Surrogate-model predictions

ML-estimated r2SCAN+rVV10 gives rhombohedral Ti2O3(11-20) on tetragonal Hf3Ge2(100) a work of separation per unit area of 2.18 J m⁻².
ML-estimated r2SCAN+rVV10 gives the KBr(110)–CuZn(110) interface (remark: this method failed a lab check: a work of adhesion's change between two substrates) an interface separation energy of 0.37 J m⁻².
ML-estimated r2SCAN+rVV10 predicts that hexagonal BaAg5(11-21) on orthorhombic Nb2B3(010) has a work of separation per unit area of 2.42 J m⁻².
ML-estimated r2SCAN+rVV10 predicts that cubic Rh2P(100) on hexagonal Re(0001) has a work of separation per unit area of 5.39 J m⁻².
ML-estimated r2SCAN+rVV10 predicts that cubic Al(111) on cubic KNiF3(100) (remark: this method failed a lab check: work of separation) has a work of separation per unit area of 0.61 J m⁻².
ML-estimated r2SCAN+rVV10 gives tetragonal SrTiN2(001) on cubic SiGe(110) a work of separation per unit area of 0.76 J m⁻².
ML-estimated r2SCAN+rVV10 gives monoclinic Pt3Si(10-1) on hexagonal Ti(0001) a work of separation per unit area of 5.15 J m⁻².
ML-estimated r2SCAN+rVV10 predicts that hexagonal NbGe2(0001) on orthorhombic SrCO3(001) (remark: this method failed a lab check: work of separation) has a work of separation per unit area of 0.75 J m⁻².